Estimated by a model fitted to DFT

Calculations on CsCl-type TbZn(110) on top of hexagonal LaGa2(10-11) with surrogate r2SCAN+rVV10 yield a work of separation of 2 J/m². With surrogate r2SCAN+rVV10, we obtain for cubic LaPd3(111) on top of rhombohedral Pt2Te3(0001) a work of separation of 1.48 J/m². With surrogate r2SCAN+rVV10, we obtain for rutile IrO2(101) on top of orthorhombic Al4CO4(010) (remark: this method failed a lab check: work of separation) a work of separation of 1.81 J/m². Calculations on cubic Ca(100) on top of cubic ScS(100) with surrogate r2SCAN+rVV10 yield a work of separation of 0.79 J/m². Calculations on C15 YRh2(111) on top of orthorhombic Al4CO4(110) with surrogate r2SCAN+rVV10 (remark: this method failed a lab check: work of separation) yield a work of separation of 2 J/m². With surrogate r2SCAN+rVV10, we obtain for P63/mmc Ru(10-10) on R-3m Sb2Te3(0001) (remark: this method failed a lab check: work of separation) a work of separation of 2.06 J/m². Calculations on trigonal TiTe2(0001) on top of cubic LaSn3(100) with surrogate r2SCAN+rVV10 yield a work of separation of 1.1 J/m². With surrogate r2SCAN+rVV10, we obtain for trigonal GeO2(10-11) on top of hexagonal AlN(10-10) a work of separation of 1.88 J/m².